Surrogate-model predictions

estimated HSE06 run on β-Ga2O3, Al on the Ga sublattice immediately neighbouring P occupying one Ga site finished: binding energy of the neutral pair = 0.04 eV
ML-estimated HSE06 run on o-HfO2 (Pca21), Ti occupying one Hf site and P at a site normally held by Hf on neighbouring sites finished: E_B (neutral) = 1.18 eV